Surrogate-model predictions

Crystal, Symmetry, System, Method, Remark, Result
o-HfO2, Pca21, zirconium atom occupying a hafnium site paired with a copper atom at an interstitial site, estimated HSE06, shallow levels aren't counted, transition level above valence band (+1/-1) 4.88 eV
cubic Sc2O3, -, "nearest-neighbor pair of an extra, interstitial Co atom and Zr in place of one Sc atom", ML-predicted HSE06, -, binding energy (positive if they attract) (Zr_Sc(-1) + Co_i(-1) → Zr_Sc–Co_i(-2)) 0.42 eV
β-Ga2O3, -, Mo on Ga's site next to Sn on Ga's site, ML-estimated HSE06, -, binding energy (positive if they attract) (Fermi level at mid-gap) -0.37 eV
ZnSe, F-43m, "W migration by the vacancy mechanism, zinc-blende, on Zn's site, paired with a vacancy of Zn, charge 0", ML-estimated r2SCAN, -, activation energy for migration 1.88 eV
α-quartz SiO2, -, 1NN complex of As at a site normally held by Si with the B_Si substitutional defect, ML-predicted HSE06, shallow levels aren't counted, transition level above valence band (0/-2) 5.4 eV
wurtzite AlN, -, I_N-O_N complex, surrogate HSE06, -, neutral complex dissociation energy 1.09 eV
α-Al2O3, -, F atom at an interstitial site beside La on the Al site, ML-estimated HSE06, -, binding energy of the +2 complex 0.76 eV
2H-WS2, -, F at a S site paired with a vacant S site, surrogate HSE06, -, binding energy evaluated at the conduction band's bottom 0.18 eV
3C-SiC, -, +1 state of Ti_int, ML-predicted HSE06, -, rate-limiting migration barrier 2.48 eV
silicon, -, Se on Si's site next to interstitial F, surrogate HSE06, shallow levels aren't counted, transition level above valence band (+1/0) 1.11 eV
zinc-blende CdTe, -, "oxygen on the tellurium site paired with an extra, interstitial sodium atom", estimated HSE06, -, binding energy (positive if they attract) (between neutral defects) 0.14 eV
2H-MoS2, P63/mmc, complex of a chlorine interstitial and a cobalt interstitial, surrogate HSE06, -, binding energy (Fermi level at the valence band's top) -0.11 eV